Neural-network predictions for known or invented materials.

Y₃TbO₆ (#148), O diffusion via vacancies, ion charge: -2, path: the easiest | ML-HSE06 on a learned potential's paths | migration barrier 0.91 eV
SrI₃ (#12) | ML-HSE06 | estimated bandgap energy 2.58 eV
Ti (titanium) (#194), isolated W solute atom | ML-r²SCAN | solution energy referenced to the solute's elemental chemical potential 0.75 eV
Bi(0001)/InAs(110) | ML-r2SCAN+rVV10 with HSE06 band edges (remark: this method failed a lab check) | ΦBn -0.27 eV
Gd8Nb7NiB32 (P4mm) | ML-r²SCAN | estimated bandgap energy 0.00 eV
Cs4Na4TiCdO7 (C2) | ML-r2SCAN+rVV10 | electron effective mass 0.50 m₀
ThTeO₅ (#15) | ML-r²SCAN (remark: without LO-TO splitting) | highest optical phonon frequency at Γ 817 cm⁻¹
SiMgOxNy glass (Si:Mg = 70:30, O:N = 72:28) | ML-HSE06 (remark: a learned potential made the glass) | estimated bandgap with tail states 4.43 eV
ZrHfAlOxNy glass (Zr:Hf:Al = 36:35:29, O:N = 94:6) | ML-r2SCAN+rVV10 (remark: a learned potential made the glass) | energy of formation from the elements -3.44 eV/atom
I4/mmm Y2BiO2(101) on P42/mnm Ti2N(110) | ML-r2SCAN+rVV10 (remark: this method failed a lab check) | interfacial work of separation 2.61 J m-2
Bi₃Sn (#44) | ML-r²SCAN | resistivity ρ at 300 K 49 micro-ohm cm
amorphous Al84H16 at 2.188 g/cm³ | ML-r2SCAN+rVV10 (remark: a learned potential made the glass) | energy of formation from the elements 0.09 eV/atom
Ag2Y2Te3Se (C2) | ML-HSE06 | high-frequency relative permittivity 8.2
Sb₀.₃₇B₀.₁₆Se₀.₀₄S₀.₄₃ glass | ML-r²SCAN (remark: a learned potential made the glass) | static dielectric constant ε0 17.6
Ir(110)/single-layer α-In₂Se₃ (octahedral In down) junction | ML-r2SCAN+rVV10 with HSE06 band edges (remark: this method failed a lab check) | ΦBn -0.27 eV
CaMnFeP₂ (#119) | ML-r²SCAN | Drude plasma energy ħΩ_p 1.54 eV
K₂CuO₂ (#71) | ML-r2SCAN+U | modulus of rigidity 19.3 GPa
Zn₀.₅Sr₀.₄₂W₀.₀₈O₁.₁₆ glass | ML-r2SCAN with HSE06's shift (remark: a learned potential made the glass; this method failed a lab check) | estimated optical band gap (Tauc) 3.48 eV
SrLaAgS₃ (#12) | ML-r2SCAN+rVV10 | bulk modulus B0 61 GPa
V₃CuSbAuO₉ (#4) | ML-r2SCAN+U | modulus of rigidity 30.5 GPa
Sr₄FeYO₈ (#65) | ML-r2SCAN+U | ΔHf -2.82 eV/atom
CeSc₂Se (#63) | ML-PBEsol | estimated bandgap energy 0.00 eV
AlGaFeB₂As₄P₄ (#6) | ML-r²SCAN | effective mass of a hole (m*h) 0.65 m₀
Sr2ZrTi(GaO3)4 (R-3) | ML-r²SCAN | optical dielectric constant calculated with r2SCAN 3.70
Sb₂GeS₄ (#166), Sb_Ge + Ge_Sb antisite pair, charge: 0 | ML-r2SCAN+rVV10 | formation energy of a pair of neighbouring anti-site defects -0.02 eV
K₈Rb₃Nb₂O₆F₉ (#139) | ML-r²SCAN | modulus of rigidity 19.8 GPa
(101̄4) Er₂KTe surface (#166) | ML-r²SCAN | work function Φ 2.69 eV
TiCu on GaN(10-10) | ML-r2SCAN with HSE06 band edges (remark: this method failed a lab check) | ΦBn 0.57 eV
ZnHfSe₂S (#62) | ML-r2SCAN+rVV10 | ΔHf -1.29 eV/atom
Ga₀.₈₁₂₅In₀.₁₈₇₅Sb/In₀.₈₁₂₅Ga₀.₁₈₇₅As₀.₈₁₂₅Sb₀.₁₈₇₅, pseudomorphic on GaSb(110) | ML-HSE06+SOC (remark: this method failed a lab check) | barrier height for electrons going from the first layer to the second layer -0.83 eV
amorphous Al₂O₃ covered by Ta₃Al | ML-r²SCAN (remark: a learned potential made the glass; this method failed a lab check) | eWF 3.80 eV
ErSBr (#59) | ML-r2SCAN and r2SCAN+rVV10 | static relative permittivity 9.4